compound	symmetry	theory	mean electron effective mass [electron masses]
rhombohedral Na4Y3BiO8	R-3m, No. 166	ML-r2SCAN	1.10
trigonal TlVFe2BiO8	P-3m1, No. 164	ML-r²SCAN+U	2.8
cubic FrMgAsO4·6H2O	F-43m, No. 216	ML-r2SCAN	0.48
trigonal Tl2TcF6	P-3m1, No. 164	ML-r2SCAN	25.6
Rb8Na8SeS7O32	P21	ML-r2SCAN	1.48
monoclinic NdBiO2Se	P21/m, No. 11	ML-r2SCAN	0.71
orthorhombic Cs4V3BrO4F10	Imma, No. 74	ML-r2SCAN	22.0
rhombohedral ordered Zr0.25Ti0.75Ni2O4	R-3, No. 148	ML-r²SCAN+U	7.0
monoclinic Ba3Ga3As5	C2/c, No. 15	ML-r2SCAN	0.73
rhombohedral SrCdI2	R-3m, No. 166	ML-r²SCAN+rVV10	0.51
monoclinic C8Se6ClNS2	P21, No. 4	ML-r²SCAN+rVV10	3.2
CsRhO2	R-3m	ML-r2SCAN	0.90
hexagonal FrNpS2	P63/mmc, No. 194	ML-r²SCAN+rVV10	0.45
triclinic ordered FrCs0.5K0.5RbI3	P-1, No. 2	ML-r²SCAN+rVV10	0.35
orthorhombic BaY2CoO5	Imm2, No. 44	ML-r²SCAN+U	0.97
KIn(WO4)2	R-3	ML-r2SCAN	5.3
monoclinic Cs2RbInO3	C2/m, No. 12	ML-r²SCAN+rVV10	0.40
NpTl3GeSbS6	C2/m	ML-r2SCAN	5.0
monoclinic CuGaAl2O5	C2/m, No. 12	ML-r2SCAN	0.53
monoclinic RbGeF3	P21/m, No. 11	ML-r²SCAN+rVV10	1.30
Hf(HPO4)2·H2O	P21/c	ML-r²SCAN+rVV10	5.4
MgMn4Co7O16	P21	ML-r²SCAN+U	3.3
trigonal NdBiHf2O7	P-3m1, No. 164	ML-r2SCAN	0.81
monoclinic Y2CuInS4	Cc, No. 9	ML-r2SCAN	0.77